These calculated values have been blurred a little, so none is exact.

Result for the Al–Cl complex (AlZn–ClTe) in zinc telluride (remark: the host may rearrange around Al_Zn–Cl_Te(0); Al_Zn–Cl_Te(-2) can rearrange into a lower defect; the host may rearrange around Al_Zn–Cl_Te(-2); Al_Zn–Cl_Te can rearrange into a lower defect), approximate DFT (r2SCAN) level, ε(0/2-) − Ev: about 1.66 eV.
Going by approximate DFT (r2SCAN), the ε(2+/1+) − Ev for the La–H complex (La_Al–H_i) in sapphire (alumina) should be -0.1 eV.
Note that the approximate hybrid DFT (HSE06) ε(3+/2+) − Ev for an As dopant on a N site (AsN) in aluminum nitride (remark: As_N can rearrange into a lower defect) is 0.01 eV.
In this work, the ε(4+/2+) − Ev for the Al–C complex (AlGa–CO) in β-gallium oxide (remark: Al_Ga–C_O(+4) has rearranged away from the named sites; Al_Ga–C_O(+2) has rearranged away from the named sites; the host may rearrange around Al_Ga–C_O(+2)) at the approximate DFT (r2SCAN) level is about 1.69 eV.
Modelling the Ge–Hf complex (GeAl–HfAl) in alpha-alumina with approximate hybrid DFT (HSE06), one finds that the acceptor ionization energy (0/1-) is 6.65 eV.
